A fitted model's guesses for materials that may not exist (not calculations).

Nb3Te4(10-10) on a ThO2(110) substrate by ML-r2SCAN+rVV10 with HSE06 band edges (remark: this method failed a lab check) => electron barrier height 2.01 eV
Sc6GeTe2 (Pnma), neutral Ge vacancy, Ge-rich by ML-r2SCAN+rVV10 => defect formation enthalpy ΔHf 3.73 eV
non-crystalline (Ga2O3)0.575(SiO2)0.425 by ML-r2SCAN+rVV10 (remark: a learned potential made the glass) => Young's modulus 90 GPa
Sb2Te(0001) on a TiO2(112) [I4_1/amd] substrate by ML-r2SCAN+rVV10 with HSE06 band edges (remark: this method failed a lab check) => electron barrier height 0.27 eV
SrTiO3(100) on Ar(111) by ML-r2SCAN+rVV10 with HSE06 band edges => valence band lineup (SrTiO3 measured from Ar) 4.62 eV
Li2O2 (C2/m), N atom occupying an O lattice site (N_O) by ML-r2SCAN with HSE06 band edges (remark: further charges may be stable) => (0/-1) level relative to the valence band maximum 3.77 eV
Mo(110) on a Ca2Si(001) substrate by ML-r2SCAN+rVV10 with HSE06 band edges (remark: this method failed a lab check) => electron barrier height 0.40 eV
Y3ErHf8Mo4C16 (P3m1) by ML-DFT-r2SCAN => bulk modulus B0 226 GPa
double-layer Ti2NbTe2 by ML-r2SCAN+rVV10 (remark: this method failed a lab check) => work of adhesion 0.399 J m-2
SrAgCu2F8 (I-4) by ML-DFT-HSE06 => predicted bandgap energy 1.59 eV
non-crystalline Fe36Si44B20 (at.%) by ML-DFT-r2SCAN (remark: a learned potential made the glass) => formation energy 0.06 eV/atom
Pt with P in solid solution (550 K) by ML-DFT-r2SCAN => grain boundary segregation free energy -1.45 eV
non-crystalline As38Se20S42 (at.%) by an ML model of a learned potential => density ρ 3.38 g/cm^3
crystalline NbTaN2/amorphous HfSiO4 by ML-DFT-r2SCAN (remark: a learned potential made the glass) => unrelaxed work of separation 0.75 J m-2
MoO3 (P2_1/c), (1 0 1) surface plane by ML-r2SCAN+U => surface formation energy 0.40 J m-2
Rb2TiTe3O12 (R-3m) by ML-DFT-r2SCAN => bulk modulus B0 118 GPa